Calculated results with some random noise added

monoclinic HfO2, calcium on the hafnium site next to an extra, interstitial lithium atom
functional: approximate HSE06
remark: the host may rearrange around Ca_Hf(0)
binding energy (positive if they attract) (between neutral defects): 4.25 eV

wurtzite GaN, one Ge atom in place of a host Ga atom next to Mg occupying one Ga site
functional: approximate HSE06
charge-neutral pair binding energy: 3.44 eV